Estimated by a model fitted to DFT

crystal, functional, remark, result
P6/mmm YSi2 (10-10)/P-421c Pd4Se (001) stack, ML-r²SCAN+rVV10, -, interface separation energy 4.04 J/m^2
interface between Sr (001) and HfSi2 (111), ML-r²SCAN+rVV10, "this method has passed no lab check, and failed one on pairs that react", work of interfacial separation per unit area 1.8 J/m^2
P-3m1 ThCu2P2(10-11) on Pnma LaBO3(100), ML-r²SCAN+rVV10, -, interface separation energy 0.89 J/m^2
Pm-3m SrTl (110)/Fddd Ag2SO4 (001) stack, ML-r²SCAN+rVV10, this method failed a lab check: work of separation, interface separation energy 1.62 J/m^2
F-43m TiCoSb (110)/P4mm PbTiO3 (100) stack, ML-r²SCAN+rVV10, -, interface separation energy 1.73 J/m^2
I41/amd WB (001)/P4/nmm BaHI (001) stack, ML-r²SCAN+rVV10, this method failed a lab check: work of separation, interface separation energy 0.33 J/m^2
Fm-3m NiSi2 (111)/Cmcm NbB (010) stack, ML-r²SCAN+rVV10, -, interface separation energy 4.18 J/m^2
P63mc ZnO(11-20) on Fm-3m CeO2(110), ML-r²SCAN+rVV10, -, interface separation energy 1.05 J/m^2
Fm-3m TbN (100)/R-3c LaAlO3 (01-12) stack, ML-r²SCAN+rVV10, -, interface separation energy 1.17 J/m^2
P63/mmc Nd (0001)/Cmcm VB (001) stack, ML-r²SCAN+rVV10, -, interface separation energy 3.39 J/m^2
I4/mmm MoSi2 (001)/I4/mcm CuAl2 (110) stack, ML-r²SCAN+rVV10, -, interface separation energy 2.28 J/m^2
Pnnm CrB4(101) on P21/c ZnAs2(100), ML-r²SCAN+rVV10, this method failed a lab check: work of separation, interface separation energy 1.38 J/m^2
Cmcm ZrSi2 (010)/I4/mmm TiH2 (101) stack, ML-r²SCAN+rVV10, -, interface separation energy 2.58 J/m^2
I4/mmm HfH2(112) on P-3m1 SrMg2Bi2(0001), ML-r²SCAN+rVV10, this method failed a lab check: work of separation, interface separation energy 1.36 J/m^2
P6/mmm HfB2 (10-11)/R-3m Pt2Te3 (0001) stack, ML-r²SCAN+rVV10, -, interface separation energy 1.18 J/m^2
Fm-3m Th (110)/Cmcm CaPtO3 (110) stack, ML-r²SCAN+rVV10, this method failed a lab check: work of separation, interface separation energy 6.88 J/m^2
P-31m Ta2N (10-10)/Fdd2 PdF4 (100) stack, ML-r²SCAN+rVV10, this method failed a lab check: work of separation, interface separation energy 6.33 J/m^2
P-3m1 Sb2Te(0001) on P4/mmm TiAl(001), ML-r²SCAN+rVV10, -, interface separation energy 2.8 J/m^2
P213 CoSi(110) on I-42d CdSnAs2(110), ML-r²SCAN+rVV10, this method failed a lab check: work of separation, interface separation energy 1.4 J/m^2
I-42d CuInTe2 (110)/I4/mmm PbF4 (001) stack, ML-r²SCAN+rVV10, -, interface separation energy 1.14 J/m^2
P-6m2 NbN (10-10)/Fd-3m TiW (100) [bcc (100)] stack, ML-r²SCAN+rVV10, -, interface separation energy 3.69 J/m^2
Fm-3m Th(100) on Fd-3m ZrMo2(100), ML-r²SCAN+rVV10, -, interface separation energy 3.37 J/m^2
Cmcm SrSn (010)/Pnma SrCaGe (100) stack, ML-r²SCAN+rVV10, this method failed a lab check: work of separation, interface separation energy 0.88 J/m^2
P63/mmc SrIn2P2(0001) on R-3m Al4C3(0001), ML-r²SCAN+rVV10, -, interface separation energy 0.78 J/m^2